# Surrogate-model predictions for known or invented materials (not first-principles results)

ML-r²SCAN run on AlNb₂V₃ [No. 194] finished: ρ_calc = 6.66 g/cm³
ML-HSE run on CsNa2AlO3 [R3m] finished: birefringence δ = 0.010
ML-r²SCAN run on Ag₂GaSr₃ [No. 123] finished: absorptive part of the interband relative permittivity at 1.25 eV = 12.5
ML-r²SCAN shifted to the HSE06 gap with spin–orbit coupling run on Rb2Zn2O3 [I213] finished: n(0) = 1.82